Estimates, from a fitted model

# ML-estimated volume per atom [Å³]; ML-estimated ΔH_f [eV/atom]
Na2UGe2, 24.4 -0.34
Th5HgH3I2Br2N, 24.0 -1.21
OSiU (I4/mmm), 16.18 -2.00
Th2PN2 (I4/mmm), 19.46 -1.80
Ac2Zn2AgNO8, 13.87 -2.11
SrUSe2S8, 25.1 -0.90
Rb2GeU3O12, 16.54 -2.92
U6Ge, 20.9 -0.16
U2Rh5MoB2, 14.45 -0.56
UAgTeSe7, 26.9 -0.48
CsAgUPd3, 22.9 -0.37
AmAl11Ge14Pt8, 17.37 -0.59
K1.3Rb0.7ThTe3O12, 15.28 -1.85
YNp2Ni26Sn2, 12.88 -0.23
Am3NbO7, 13.80 -3.40
UNiS4 (Imma), 19.18 -1.05
UO4, 16.34 -2.61
Na4U2V2O13 (Pmmn), 14.42 -2.74
ThS4TeH7N3 (P2_1/c), 15.47 -0.44
Ba2UAg2S5, 24.9 -1.62
K2MgO32Th3W8, 13.81 -2.67
Th4Te6LuS23, 25.5 -0.97
RbPuCO5 (P6_3/mmc), 14.55 -2.49
UP2H2CO8, 13.14 -2.26